Within ML-DFT-r2SCAN, the point defect V_{O}[0] in Zr4C2ON (No. 10) (O-rich) is found to have a formation energy of 5.5 eV.
The point defect V_{O}[0] in cubic pyrochlore cadmium niobate (O-rich) was studied in ML-DFT-r2SCAN, where its formation energy equals 3.9 eV.
The point defect V_{H}[0] in C16H17ClO4 (No. 2) (H-rich) was studied in ML-r2SCAN+rVV10, where its formation energy equals 1.7 eV.
Within ML-DFT-r2SCAN, a neutral P vacancy in RaZnPF (P4/nmm) (P-rich) is found to have a formation energy of 2.7 eV.
Within ML-DFT-r2SCAN, the point defect V_{O}[0] in Nb3SnK2O9 (No. 156) (O-rich) is found to have a formation energy of 5.5 eV.
The point defect Vac_{Fe}[0] in Co3Fe4V (No. 166) (Fe-rich) was studied in ML-DFT-r2SCAN, where its formation energy equals 1.9 eV.
Within ML-DFT-r2SCAN, the point defect V_{C}[0] in CuZr3C (No. 74) (C-rich) is found to have a formation energy of 2.7 eV.
The point defect V_{O}[0] in Ca5Sr5B6O18F2 (No. 4) (O-rich) was studied in ML-DFT-r2SCAN, where its formation energy equals 6.3 eV.
Within ML-DFT-r2SCAN, the point defect V_{Ca}[0] in calcium magnesium nitride (No. 164) (Ca-rich) is found to have a formation energy of 5.7 eV.
The point defect V_{Ni}[0] in AlNi2Ge3 (No. 12) (Ni-rich) was studied in ML-DFT-PBEsol, where its formation energy equals 1.5 eV.
Within ML-DFT-r2SCAN, the point defect V_{O}[0] in HfBaSi3O9 (No. 188) (O-rich) is found to have a formation energy of 6.0 eV.
Within ML-r2SCAN+rVV10, the point defect V_{O}[0] in W7Cs16O29 (No. 1) (O-rich) is found to have a formation energy of 3.3 eV.
The point defect V_{Er}[0] in IrEr2K3S6 (No. 12) (Er-rich) was studied in ML-r2SCAN+rVV10, where its formation energy equals 8.5 eV.
Within ML-DFT-r2SCAN, the point defect V_{C}[0] in Hf4IrC5 (No. 166) (C-rich) is found to have a formation energy of 0.0 eV.
Within ML-DFT-r2SCAN, the point defect V_{Mo}[0] in GaMo3C2 (No. 166) (Mo-rich) is found to have a formation energy of 1.3 eV.
The point defect V_{O}[0] in C13H12N2O4 (No. 4) (O-rich) was studied in ML-DFT-r2SCAN, where its formation energy equals 1.5 eV.